This document contains no calculations or measurements, only machine-learned estimates of what each named method would give. Some random noise has been added.

The estimated DFT-r2SCAN value of the relaxed adhesion energy (work per area to split the interface, minimized over which surface keeps the impurity) for Au(111)/Ti-terminated 211 MAX-type Ti2SC(0001) with oxygen at an areal density of 14.5 nm^-2 between film and substrate (remark: not checked against measurements) is 0.13 J/m^2.
Turning to a film of Sn(100) on rock salt-type VC(001) with 1 ML of phosphorus at the interface (remark: this method has passed no lab check, and failed one on pairs that react), the estimated r2SCAN+rVV10 relaxed work of separation amounts to about 0.7 J/m^2.
Estimated DFT-r2SCAN puts the interfacial work of separation (both surfaces relaxed, impurity retained by the one that binds it more strongly) for CoAl(110) on rhombohedral MoB2-type MoB2(01-12) with phosphorus impurities at 6.2e14 cm⁻² trapped beneath the film (remark: not checked against measurements) at about 2.0 J/m^2.
Q: What is the estimated r2SCAN+rVV10 relaxed interfacial work of separation for Ag(111) on HfO2(001) (baddeleyite type) with boron impurities at 6.3e14 cm⁻² between them (remark: this method failed a lab check: a work of adhesion's change between two substrates)? A: 1.0 J/m^2.
Modelling the Nb(110)/anti-rutile-type Ti2N(111) interface with carbon impurities at 2.3e14 cm⁻² (remark: not checked against measurements) with estimated DFT-r2SCAN, one finds that the relaxed separation work (lower of the values for leaving the impurity on the film or on the substrate) is 3.51 J/m^2.
The estimated DFT-r2SCAN number for the separation energy per unit area (after relaxation, impurity kept on the side that minimizes the energy) of the Ag(111)/MnP-type NiGe(111) interface with 4.9 atoms of hydrogen per square nanometre (remark: not checked against measurements) is 1.30 J/m^2.
The estimated DFT-r2SCAN prediction for the relaxed work of separation of ζ-Fe2N-type Mo2C(110) covered first with chromium at 1.55 monolayer coverage and then with Tl(0001) (remark: not checked against measurements) is 1.8 J/m^2.
For N-terminated ε-Fe2N-type Ta2N(-12-11) coated with Li(110), with chlorine at a dose of 3.9e14 cm^-2 at the boundary (remark: not checked against measurements), we find the estimated DFT-r2SCAN interfacial work of separation to be 1.94 J/m^2.
For a system consisting of the interface between Na(110) and TiSi2(001) (C54 type) containing nitrogen at an areal density of 10.2 nm^-2 (remark: not checked against measurements), the estimated DFT-r2SCAN relaxed work of separation is 0.8 J/m^2.
